# A fitted model's guesses for materials that may not exist (not simulated directly)

Formula; Space group; System; Method; Remark; Result
Bi₆IrS₅; C2/m, #12; -; ML-r²SCAN; -; plasma energy in r2SCAN 2.45 eV
Al; Fm3̄m, #225; Cu at infinite dilution; ML-r²SCAN; -; heat of solution from its element -0.09 eV
amorphous In59Zn32Co5B4 oxide; -; -; ML-r²SCAN with HSE06's shift; "a learned potential made the glass; this method failed a lab check"; estimated Tauc gap 2.10 eV
LuNiGe₃; Cmmm, #65; (130) surface; an ML model of the study of adsorption in HSE06 (starting from r²SCAN's structures); -; adsorption energy of Cl by HSE06 -1.85 eV